Output of a DFT surrogate for real and hypothetical materials (not simulated directly):

| formula | space group | case | method | remark | result |
|---|---|---|---|---|---|
| NbON | No. 12 | missing N atom, optimal growth conditions for forming the defect | ML-r2SCAN with HSE06 band edges | further charges may be stable | formation energy with Fermi level in mid gap 0.11 eV |
| MgZnTe2 | P-4m2 | Ag on Zn's site | an ML model of the study of a defect (r2SCAN+rVV10, against HSE06's band edges) | further charges may be stable | defect's formation energy in mid-gap, under the growth that favours it 0.07 eV |
| ordered Sr₀.₅Ca₁.₅Ge | No. 26 | La dopant on a Ca site, optimal growth conditions for forming the defect | ML-r2SCAN with HSE06 band edges | further charges may be stable | formation energy with Fermi level in mid gap 0.00 eV |
| RbMg₄Sb₃ | No. 123 | missing Mg atom, optimal growth conditions for forming the defect | ML-r2SCAN with HSE06 band edges | further charges may be stable | formation energy with Fermi level in mid gap 1.03 eV |
| NaBiSiS₄ | No. 126 | Si antisite on the Na site, optimal growth conditions for forming the defect | ML-r2SCAN with HSE06 band edges | further charges may be stable | formation energy with Fermi level in mid gap 0.95 eV |
| P₂O₅ | No. 43 | N dopant on an O site, optimal growth conditions for forming the defect | ML-r2SCAN with HSE06 band edges | further charges may be stable | formation energy with Fermi level in mid gap 1.07 eV |
| Mg₆Zn₁₁CdHg₁₀S₂₈ | No. 15 | Zn antisite on the Mg site, optimal growth conditions for forming the defect | ML-r2SCAN with HSE06 band edges | further charges may be stable | formation energy with Fermi level in mid gap -0.09 eV |
| B | No. 64 | substitutional Ge, optimal growth conditions for forming the defect | ML-r2SCAN+rVV10 with HSE06 band edges | further charges may be stable | formation energy with Fermi level in mid gap 2.30 eV |
| HgCd₂S₃ | No. 36 | Li dopant on a Cd site, optimal growth conditions for forming the defect | ML-r2SCAN+rVV10 with HSE06 band edges | further charges may be stable | formation energy with Fermi level in mid gap 0.39 eV |
| RhI₃ | No. 12 | interstitial H atom | an ML model of the study of a defect (r2SCAN+rVV10, against HSE06's band edges) | further charges may be stable | defect's formation energy in mid-gap, under the growth that favours it 1.81 eV |
| OsS2 | Pnnm | interstitial H | an ML model of the study of a defect (r2SCAN, against HSE06's band edges) | further charges may be stable | defect's formation energy in mid-gap, under the growth that favours it 1.77 eV |
| Bi14O20(SO4) | Cm | Cu on Bi's site | an ML model of the study of a defect (r2SCAN, against HSE06's band edges) | further charges may be stable | defect's formation energy in mid-gap, under the growth that favours it 0.89 eV |
| Rb₂Li₁₄Pb₃O₁₄ | No. 71 | interstitial H atom, optimal growth conditions for forming the defect | ML-r2SCAN with HSE06 band edges | further charges may be stable | formation energy with Fermi level in mid gap 0.41 eV |
| Zn₂Al₂Se₅ | No. 9 | As dopant on a Se site | an ML model of the study of a defect (r2SCAN, against HSE06's band edges) | further charges may be stable | defect's formation energy in mid-gap, under the growth that favours it 0.64 eV |
| Ga₃O₃(PO₄) | No. 160 | Zr dopant on a Ga site, optimal growth conditions for forming the defect | ML-r2SCAN with HSE06 band edges | further charges may be stable | formation energy with Fermi level in mid gap 0.31 eV |
| MgGeSb₂ | No. 122 | Ge interstitial, optimal growth conditions for forming the defect | ML-r2SCAN with HSE06 band edges | further charges may be stable | formation energy with Fermi level in mid gap 1.96 eV |
| CuMoO₂ | No. 166 | F dopant on an O site, optimal growth conditions for forming the defect | ML-r2SCAN with HSE06 band edges | further charges may be stable | formation energy with Fermi level in mid gap 1.93 eV |
| Cs3ErTe3 | C2/m | Te on Er's site, in the growth that favours it most | ML-r2SCAN+rVV10 with HSE06 band edges | further charges may be stable | formation energy with Fermi level in mid gap 1.10 eV |
| Sr2MgCdAs2Se | P63mc | Mg vacancy, in the growth that favours it most | ML-r2SCAN+rVV10 with HSE06 band edges | further charges may be stable | formation energy with Fermi level in mid gap 1.22 eV |
| BaSr₄Ni₂O₁₁ | No. 165 | Ni antisite on the Sr site, optimal growth conditions for forming the defect | ML-r2SCAN with HSE06 band edges | further charges may be stable | formation energy with Fermi level in mid gap 2.15 eV |
| Zn2In2Te5 | C2 | interstitial H | an ML model of the study of a defect (r2SCAN+rVV10, against HSE06's band edges) | further charges may be stable | defect's formation energy in mid-gap, under the growth that favours it 1.71 eV |
| ZnP₂ | No. 33 | La dopant on a P site | an ML model of the study of a defect (r2SCAN, against HSE06's band edges) | further charges may be stable | defect's formation energy in mid-gap, under the growth that favours it 3.80 eV |
| Ca₃SnO | No. 221 | interstitial N atom | an ML model of the study of a defect (r2SCAN, against HSE06's band edges) | further charges may be stable | defect's formation energy in mid-gap, under the growth that favours it 2.28 eV |
| ScInTeO6 | P-31c | Te on In's site, in the growth that favours it most | ML-r2SCAN with HSE06 band edges | further charges may be stable | formation energy with Fermi level in mid gap 0.15 eV |
| SrIn₂Se₄ | No. 70 | La dopant on a Sr site, optimal growth conditions for forming the defect | ML-r2SCAN+rVV10 with HSE06 band edges | further charges may be stable | formation energy with Fermi level in mid gap -0.18 eV |
| Ba₃(NbO₄)₂ | No. 166 | W dopant on a Nb site, optimal growth conditions for forming the defect | ML-r2SCAN with HSE06 band edges | further charges may be stable | formation energy with Fermi level in mid gap -1.11 eV |
| InSiAs | Imm2 | interstitial Pd | an ML model of the study of a defect (r2SCAN+rVV10, against HSE06's band edges) | further charges may be stable | defect's formation energy in mid-gap, under the growth that favours it 1.56 eV |
| Bi₂O₂Te | No. 15 | Te antisite on the Bi site, optimal growth conditions for forming the defect | ML-r2SCAN+rVV10 with HSE06 band edges | further charges may be stable | formation energy with Fermi level in mid gap 0.59 eV |
| ordered Hf₀.₇₅Ti₀.₂₅O₂ | No. 3 | missing O atom | an ML model of the study of a defect (r2SCAN, against HSE06's band edges) | further charges may be stable | defect's formation energy in mid-gap, under the growth that favours it -0.62 eV |
| Na₃SbS₄ | No. 114 | Fe dopant on a Na site, optimal growth conditions for forming the defect | ML-r2SCAN+rVV10 with HSE06 band edges | further charges may be stable | formation energy with Fermi level in mid gap 1.24 eV |
| KErO₂ | No. 166 | Ca dopant on a K site, optimal growth conditions for forming the defect | ML-r2SCAN with HSE06 band edges | further charges may be stable | formation energy with Fermi level in mid gap -0.23 eV |
| PtS | No. 84 | interstitial H atom | an ML model of the study of a defect (r2SCAN, against HSE06's band edges) | further charges may be stable | defect's formation energy in mid-gap, under the growth that favours it 0.67 eV |